To the reader: each result here is what a machine-learned model estimates the named functional would give, not a calculation or measurement. Some random noise has been added.

This section concerns the nearest-neighbour configuration of the Mo_i defect and the Hf_Ge substitutional defect in Ge, whose neutral-state binding energy in estimated HSE06 is 1.4 eV.
For Cd occupying one Si site and the H_i defect on neighbouring sites in silicon (remark: all defects neutral), estimated HSE06 gives the pairwise binding energy as 2.0 eV.
The estimated HSE06 number for the defect binding energy (pair and separate parts all uncharged, positive means bound) of one W atom in place of a host Si atom and one C atom in place of a host Ge atom on neighbouring sites in SiGe, ordered as zinc blende (the real alloy is random) is about 1.5 eV.
Based on estimated HSE06, the total binding energy for the S2GaV cluster in silicon (remark: all defects neutral) is estimated at 7.3 eV.
